Machine-learning estimates, not calculations

- Cs (100) covered by RuO$_2$ (110): surrogate r2SCAN+rVV10 work of separation W$_{sep}$ 1.86 J/m2
- I41/amd Zr9S2(001) on P213 RuGe(100): surrogate r2SCAN+rVV10 (remark: this method failed a lab check: work of separation) work of separation W$_{sep}$ 4.27 J/m2
- Zr$_5$Ge$_3$ (10$\bar{1}$0) covered by Ir$_2$P (100): surrogate r2SCAN+rVV10 work of separation W$_{sep}$ 5.42 J/m2
- Ag$_2$BaS$_2$ (0001) covered by ZnO (0001)B: surrogate r2SCAN+rVV10 work of separation W$_{sep}$ 1.18 J/m2
- YSb (100) covered by SrGa$_4$ (112): surrogate r2SCAN+rVV10 work of separation W$_{sep}$ 1.08 J/m2
- Fm-3m MnS(100) on P42/nmc ZrO2(100): surrogate r2SCAN+rVV10 work of separation W$_{sep}$ 1.25 J/m2
- NiS (11$\bar{2}$0) covered by InTe (111): surrogate r2SCAN+rVV10 work of separation W$_{sep}$ 1.05 J/m2
- ZrCl$_2$ (0001) covered by RbHoO$_2$ (0001): surrogate r2SCAN+rVV10 work of separation W$_{sep}$ 0.18 J/m2